Estimates, from a fitted model

For each compound: ML-estimated energy gap [electron-volts]; ML-estimated thermal conductivity [W/(m K)]; ML-estimated incompressibility [GPa]; ML-estimated Young modulus [gigapascals]; ML-estimated fusion temperature [kelvin]
Ga2Ag2Te3Se: 1.33, 0.89, 43.7, 47.1, 1023
Cd3AgPSe6: 1.73, 0.64, 42.2, 41.2, 1082
SrCu2GeTe4: 0.79, 1.07, 36.6, 45.1, 1045
BeAgSb3PbS7: 1.49, 0.56, 34.3, 44.4, 931
Cmcm C4H19Cs19Hg7Tl4Se19: 2.04, 0.403, 15.8, 20.5, 654
H3.95Cl0.05Nd2O5: 5.21, 2.06, 77, 83, 1130
P0.85Ag0.15RuS: 1.39, 6.9, 159, 226, 1611
NdHoFe8Te7S4: 0.30, 1.21, 55, 69, 1383
BaNaTeF: 3.37, 1.72, 33.5, 44.7, 1311
Ga3AsP2: 2.08, 25.6, 81, 129, 1526
CsBi(SeO4)2: 3.49, 1.01, 31.7, 42.6, 941
Ba4Ge3S9Br2: 2.86, 0.78, 30.1, 39.3, 1269
Ca0.6Cd11.4Sn17B8O58: 3.61, 3.65, 153, 148, 1710
InSb2O4I: 2.33, 1.47, 54, 70, 1105
Mn2GeTe2S2 (No. 11): 1.30, 1.38, 34.0, 46.4, 1110
Mn3(BaSe)2: 1.53, 1.91, 44.8, 59, 1572
SnI: 1.23, 0.77, 19.8, 24.2, 577
Cu2TeSeO7 (No. 4): 2.55, 2.38, 61, 89, 1033
CsCo2Cl7: 2.67, 0.89, 16.4, 21.1, 640
K2LiSb: 1.28, 1.60, 16.8, 22.5, 958
Rb6YCo2AgBr14: 2.69, 0.51, 16.4, 19.9, 775
Ag1.7Na0.3O: 1.63, 1.07, 66, 40.1, 978
Ga1.39As0.61Te0.15: 0.81, 7.5, 57, 79, 912
Cs12Cu6Ge6O24: 2.57, 1.74, 44.6, 47.2, 1279